| crystal | symmetry | case | theory | remark | result |
|---|---|---|---|---|---|
| NiCoB₄ | R-3m | - | ML-r2SCAN | - | resistivity ρ at 300 K 17 micro-ohm cm |
| Al₂₄Sc₇LaN₃₂ | Cmm2 | - | ML-r2SCAN | - | estimated VBM–CBM gap 2.9 eV |
| RuP | P2₁3 | - | ML-r2SCAN | - | ε_inf 27 |
| Al₃GaSb₄ (321) surface | P-43m | - | ML-r2SCAN | - | surface energy 0.8 J/m² |
| Pd(110)/1L-ZrSe₃ contact | - | - | ML-r²SCAN+rVV10 | - | unrelaxed work of adhesion 2.0 J/m² |
| HfBeN₂ (10-11) surface | P3m1 | - | ML-r2SCAN | - | surface energy 1.5 J/m² |
| hexagonal BaAgSb(0001)/rhombohedral ZnPtF₆(01-12) | - | - | ML-r²SCAN+rVV10 with HSE06 band edges | - | VBO (BaAgSb relative to ZnPtF₆) 3.4 eV |
| glassy Al–B–O–N (27.1 at.% Al, 15.2 at.% B, 46.2 at.% O and 11.5 at.% N) | - | - | ML-r²SCAN+rVV10 | a learned potential made the glass | material density 2.8 g/cm^3 |
| Rb3Y2ScSe2S4 | P-3m1 | - | ML-r2SCAN | - | electronic dielectric permittivity εel (r2SCAN meta-GGA) 4.9 |
| double perovskite TaAlCa₂O₆ | - | - | ML-HSE06 | - | ε_inf 3.8 |
| Ga₂Ba₃Ge₄O₁₄ | P-4m2 | - | ML-r2SCAN | - | elastic shear modulus 38 GPa |
| Mo₈NiCa₇O₃₂ | P1 | - | ML-r2SCAN | - | ε_inf 3.8 |
| Mg2Cu on InAlP2(001) | - | - | ML-r²SCAN with HSE06 band edges | this method failed a lab check | Schottky barrier height for electrons 0.9 eV |
| Si₈H₇Br₅O₂ | P-1 | - | ML-HSE06 | - | estimated VBM–CBM gap 3.5 eV |
| IrTiBa₃O₇ | Cmcm | - | ML-r2SCAN | - | bulk elastic modulus 123 GPa |
| V(110)/zinc blende-structured BN(110) | - | - | ML-r²SCAN+rVV10 with HSE06 band edges | - | Schottky barrier height for electrons 3.2 eV |
| In₃TaTiHf₂ | P6mm | - | ML-r²SCAN, quasi-harmonic to first order | - | mean linear thermal expansion coefficient at room temperature from r2SCAN 9 ppm/K |
| TiAg₃Sr₂ | Pmc2₁ | - | ML-r2SCAN | - | enthalpy of formation -0.1 eV atom⁻¹ |
| HgPd | P4/mmm | - | ML-r2SCAN | - | elastic shear modulus 35 GPa |
| Sn₂Pb₄O₉ | C2 | - | ML-r2SCAN | - | bulk elastic modulus 96 GPa |
| BeNiO2 | R-3m | - | ML-r²SCAN+U | - | elastic shear modulus 116 GPa |
| TaNbCrCo | F-43m | - | ML-r2SCAN | - | plasma frequency ωp 4.1 eV |
| amorphous Sr35Ta30Al22Si13 oxide | - | - | ML-r2SCAN | a learned potential made the glass | energy of formation per atom -3.2 eV atom⁻¹ |
| Ta₃Ca deposited on ZrO₂, interfacial oxygen 2 nm⁻² | - | - | ML-r2SCAN | a learned potential made the glass; this method failed a lab check | effective gate work function φm,eff 3.5 eV |
| MgMn2P2 | P-3m1 | - | ML-HSE06 | - | estimated VBM–CBM gap 1.4 eV |
| glassy Al–Si–Hf–O–N (16.6 at.% Al, 12.5 at.% Si, 11.3 at.% Hf, 33.3 at.% O and 26.2 at.% N) | - | - | ML-r2SCAN | a learned potential made the glass | DC dielectric constant 12 |
| In0.6875Ga0.3125As/In0.5625Ga0.4375P0.5625Sb0.4375 on InAs(001) | - | - | ML-HSE06 with spin–orbit coupling | this method failed a lab check | CBO (In₀.₅₆₂₅Ga₀.₄₃₇₅P₀.₅₆₂₅Sb₀.₄₃₇₅ relative to In₀.₆₈₇₅Ga₀.₃₁₂₅As) 0.6 eV |
| W3In | C2/m | - | ML-r2SCAN | - | estimated VBM–CBM gap 0.0 eV |
| C₁₂H₁₆Sr₂O₄S₂ | P2₁ | - | ML-HSE06 | - | estimated VBM–CBM gap 4.8 eV |
| Sr₃Al₇Ge₂Pt₆ | P-6m2 | - | ML-r2SCAN | - | enthalpy of formation -1.0 eV atom⁻¹ |
| Ge | I4₁/amd | neutral vacancy (VGe), Ge-rich | ML-r2SCAN | - | formation energy E_f 1.5 eV |
| rhombohedral MoS₂(0001)/rhombohedral SbI₃(0001) | - | - | ML-r²SCAN+rVV10 with HSE06 band edges | - | VBO (MoS₂ relative to SbI₃) 0.5 eV |